Machine-learning estimates for possibly hypothetical materials (not simulated directly):

Calculations on LuYO2(O2) in Cm with ML-r²SCAN yield a specific heat capacity at constant volume cV (T = 298 K) of 0.357 J/(g K).
Calculations on In3W4N6 in C2/m with ML-r²SCAN yield a specific heat capacity at constant volume cV (T = 298 K) of 0.214 J/(g K).
With ML-r²SCAN, we obtain for AlB3O6 in P213 a specific heat capacity at constant volume cV (T = 298 K) of 0.899 J/(g K).
With ML-r²SCAN, we obtain for NaSmO2 in R-3m a specific heat capacity at constant volume cV (T = 298 K) of 0.418 J/(g K).
With ML-r²SCAN+U, we obtain for MnIrAsO6 in P-31c a specific heat capacity at constant volume cV (T = 298 K) of 0.397 J/(g K).
With ML-r²SCAN, we obtain for double perovskite Sr2YTaO6 a specific heat capacity at constant volume cV (T = 298 K) of 0.376 J/(g K).
With ML-r²SCAN, we obtain for Pt3B in Pnma a specific heat capacity at constant volume cV (T = 298 K) of 0.150 J/(g K).
Calculations on LiSmS2 in R-3m with ML-r²SCAN yield a specific heat capacity at constant volume cV (T = 298 K) of 0.424 J/(g K).
With ML-r²SCAN, we obtain for Ni8Co in I4/mmm a specific heat capacity at constant volume cV (T = 298 K) of 0.389 J/(g K).
With ML-r²SCAN, we obtain for Ba4Ti3IrO12 in Pccn a specific heat capacity at constant volume cV (T = 298 K) of 0.378 J/(g K).
Calculations on NaLiCeSe3 in P21/m with ML-r²SCAN+rVV10 yield a specific heat capacity at constant volume cV (T = 298 K) of 0.352 J/(g K).
With ML-r²SCAN+rVV10, we obtain for NbSb3Te3S8 in R-3m a specific heat capacity at constant volume cV (T = 298 K) of 0.321 J/(g K).
Calculations on Pr4O4(AsO4)Br in P42/m with ML-r²SCAN yield a specific heat capacity at constant volume cV (T = 298 K) of 0.339 J/(g K).
Calculations on MnInTi4S8 in F-43m with ML-r²SCAN yield a specific heat capacity at constant volume cV (T = 298 K) of 0.505 J/(g K).
Calculations on Zn4Bi2MoWSe6O6 in P-1 with ML-r²SCAN+U yield a specific heat capacity at constant volume cV (T = 298 K) of 0.286 J/(g K).
With ML-r²SCAN, we obtain for Sr3Y2S5F2 in C2/c a specific heat capacity at constant volume cV (T = 298 K) of 0.434 J/(g K).